Machine-learning estimates, not calculations

formula	symmetry	system	functional	remark	result
m-HfO2	-	defect pair of the Fe interstitial and a N dopant on an O site	ML-estimated DFT-HSE06	shallow levels aren't counted	(7+/6+) transition level above the valence band 0.61 eV
4H-SiC	P6_3mc	defect pair of a vanadium dopant on a C site and a Bi dopant on a Si site	ML-DFT-HSE06	shallow levels aren't counted	(1−/2−) double acceptor level above the valence band 3.09 eV